# ML estimates for possibly hypothetical materials (not first-principles results)

| Crystal | Symmetry | Method | Remark | Result |
|---|---|---|---|---|
| Y2MgO4(001) slab | No. 12 | ML-r²SCAN | - | ionization potential (IP) 6.22 eV |
| non-crystalline Al2O3-SiO2-HfO2 (42.9 mol% Al2O3 and 8.6 mol% HfO2, balance SiO2) | - | ML-r²SCAN+rVV10 | a learned potential made the glass | energy of formation -3.13 eV atom⁻¹ |
| GaP0.1875Sb0.8125/InAs heterojunction, coherently strained to (001)-oriented GaSb | - | ML-HSE06 with spin–orbit coupling | this method failed a lab check | electron barrier from GaP0.1875Sb0.8125 into InAs -0.72 eV |
| P-6m2 GaSe(0001) on P41212 TeO2(101) | - | ML-r²SCAN+rVV10 with HSE06 band edges | - | hole barrier from GaSe into TeO2 1.51 eV |
| non-crystalline Hf0.61B0.22Si0.17ON0.59 | - | ML-r²SCAN | a learned potential made the glass | static relative permittivity ε_r 15.7 |
| C22H28PtN2O10 | No. 2 | ML-r²SCAN+rVV10 | - | heat of formation -0.38 eV atom⁻¹ |
| BaNiTeAs | P4/nmm | ML-r²SCAN+rVV10 | - | intraband plasma frequency 4.04 eV |
| Pt2Ga(110) slab | No. 58 | an ML model of the study of adsorption in HSE06+D4 (starting from r²SCAN+rVV10's structures) | - | O adsorption energy (HSE06+D4) 1.51 eV |
| Dy6Co2In | No. 71 | ML-r²SCAN | - | bulk modulus 57 GPa |
| ZrSiS/1L-GaTe contact | - | ML-r²SCAN+rVV10 with HSE06 band edges | this method failed a lab check | Schottky barrier Φ_n 1.21 eV |
| Cs2Sr(HfO3)2 | No. 166 | ML-HSE | - | estimated VBM–CBM gap 5.11 eV |
| P6222 NbGe2(0001) on R-3m NiCl2(0001) | - | ML-r²SCAN+rVV10 | this method failed a lab check | work of separation (WoS) 0.54 J m⁻² |